Learned estimates of DFT results.

When rhombohedral KCo6Ag3F16 in R-3m, no. 166 is calculated with ML-r²SCAN+U+rVV10, the hole mass is 14.3 m_e.
We ran ML-r²SCAN+rVV10 on orthorhombic BaCr2Te4 in Pmmn, no. 59 and found that its hole mass is 0.69 m_e.
We ran ML-r²SCAN+rVV10 on monoclinic H13C15BrNClO2 in P21/m, no. 11 and found that its hole mass is 6.4 m_e.
When monoclinic Ag5Cl2F3 in C2/m, no. 12 is calculated with ML-r²SCAN, the hole mass is 1.71 m_e.
We ran ML-r²SCAN+rVV10 on monoclinic CdGeBr4 in C2/m, no. 12 and found that its hole mass is 1.22 m_e.
When orthorhombic SrMgIn2O5 in Pnma, no. 62 is calculated with ML-r²SCAN, the hole mass is 1.98 m_e.
When monoclinic C8H12Li2N2O13 in P21/m, no. 11 is calculated with ML-r²SCAN+rVV10, the hole mass is 8.8 m_e.
When Dy3InSe6 in Pnnm is calculated with ML-r²SCAN, the hole mass is 0.84 m_e.
We ran ML-r²SCAN on orthorhombic Ca8V8Se3O21F8 in Imm2, no. 44 and found that its hole mass is 2.63 m_e.
We ran ML-r²SCAN+rVV10 on C5H10F2S5 in P-1 and found that its hole mass is 5.7 m_e.
When triclinic CuHfF6 in P-1, no. 2 is calculated with ML-r²SCAN, the hole mass is 20.0 m_e.
When triclinic K3Na8CaRhCl16 in P-1, no. 2 is calculated with ML-r²SCAN+rVV10, the hole mass is 19.6 m_e.
When Li7ZrSbS4I8 in Amm2 is calculated with ML-r²SCAN+rVV10, the hole mass is 1.32 m_e.
We ran ML-r²SCAN on RbLuAs2O7 in P-1 and found that its hole mass is 11.1 m_e.
When Ag2Sc2HfS6 in P-31m is calculated with ML-HSE06 with spin-orbit coupling where it matters, averaged at 300 K, over all directions, the mean hole mass in HSE06 is 0.54 mₑ.
We ran ML-r²SCAN+rVV10 on C16H2Cl2F10P4 in P-1 and found that its hole mass is 5.0 m_e.
When Mn2ZrBr8 in I-4 is calculated with ML-r²SCAN+U, the hole mass is 5.2 m_e.
When cubic Rb3AlH6 in Fm-3m, no. 225 is calculated with ML-r²SCAN, the hole mass is 1.29 m_e.
We ran ML-r²SCAN on rhombohedral SrPdF6 in R-3, no. 148 and found that its hole mass is 7.2 m_e.
We ran ML-r²SCAN+rVV10 on Cs5AgP2 in P63/mmc and found that its hole mass is 1.53 m_e.
We ran ML-r²SCAN on SnSi3O8 in Immm and found that its hole mass is 1.39 m_e.
When HfTaO3N in P21/c is calculated with ML-HSE06 with spin-orbit coupling where it matters, averaged at 300 K, over all directions, the mean hole mass in HSE06 is 1.45 mₑ.
We ran ML-r²SCAN+U on monoclinic Sr2MnWO6 in P21/c, no. 14 and found that its hole mass is 5.5 m_e.
When orthorhombic NiAgVO4 in Cmc21, no. 36 is calculated with ML-r²SCAN, the hole mass is 4.5 m_e.
When triclinic Sr4Si3BiSN5 in P-1, no. 2 is calculated with ML-r²SCAN+rVV10, the hole mass is 0.79 m_e.
When CsZnAuS2 in Cmme is calculated with ML-r²SCAN+rVV10, the hole mass is 0.69 m_e.
We ran ML-r²SCAN on hexagonal RbBa4(AsO4)3 in P63, no. 173 and found that its hole mass is 14.1 m_e.
When triclinic C12F11N5O6S in P-1, no. 2 is calculated with ML-r²SCAN+rVV10, the hole mass is 9.9 m_e.
When monoclinic Y(OH)2Br in P21/m, no. 11 is calculated with ML-r²SCAN+rVV10, the hole mass is 1.28 m_e.
We ran ML-r²SCAN+U on orthorhombic Y7HfMg7CuS21O3 in I222, no. 23 and found that its hole mass is 3.8 m_e.
We ran ML-r²SCAN on orthorhombic FrSb(SeO4)2 in P212121, no. 19 and found that its hole mass is 7.6 m_e.
When orthorhombic AgBeN2H5F4 in Pna21, no. 33 is calculated with ML-r²SCAN, the hole mass is 3.8 m_e.